Machine-learning estimates, not calculations

| formula | functional | remark | work of separation [J/m²] |
|---|---|---|---|
| Fm-3m LaS(100) on R-3m CuFeO2(01-12) | ML-r²SCAN+rVV10 | this method failed a lab check: work of separation | 1.17 |
| α-V₃S(100)/cubic SiC₂N₄(100) | ML-r²SCAN+rVV10 | this method failed a lab check: work of separation | 1.78 |
| monoclinic Ba₃As₁₄(010)/monoclinic LaNbO₄(110) | ML-r²SCAN+rVV10 | - | 0.43 |
| F-43m ZnTe(100) on Fm-3m Xe(100) | ML-r²SCAN+rVV10 | - | 0.18 |
| orthorhombic TiGe₂(111)/monoclinic In₂Ge₂O₇(010) | ML-r²SCAN+rVV10 | this method failed a lab check: work of separation | 1.36 |
| orthorhombic Ni₂Ge(001)/monoclinic AlNbO₄(110) | ML-r²SCAN+rVV10 | this method failed a lab check: work of separation | 1.54 |
| NiAs-type RhTe(10-10)/tetragonal Ba₂ZnN₂(001) | ML-r²SCAN+rVV10 | this method failed a lab check: work of separation | 0.74 |
| tetragonal VNi₃(112)/rhombohedral RbPrSe₂(0001) | ML-r²SCAN+rVV10 | this method failed a lab check: work of separation | 0.55 |
| tetragonal ScVO₄(110)/tetragonal MgF₂(100) | ML-r²SCAN+rVV10 | - | 1.41 |
| cubic NbC(100)/orthorhombic Nb₂C(100) | ML-r²SCAN+rVV10 | - | 3.44 |
| orthorhombic Pd₂B(101)/tetragonal Ta₅Si₃(101) | ML-r²SCAN+rVV10 | - | 4.25 |
| P63/mmc Nb2AlC(0001) on P63/mmc Dy(10-10) | ML-r²SCAN+rVV10 | - | 3.2 |
| monoclinic Ta₂Se₃(10-1)/orthorhombic CrB(111) | ML-r²SCAN+rVV10 | - | 1.03 |
| cubic PtAl(111)/trigonal InSiTe₃(0001) | ML-r²SCAN+rVV10 | this method failed a lab check: work of separation | 1.53 |
| Im-3m K(100) on P63/mmc Pt2Si3(10-10) | ML-r²SCAN+rVV10 | - | 1.24 |
| Pnma BaCeO3(010) on F-43m AlSb(100) | ML-r²SCAN+rVV10 | - | 1.74 |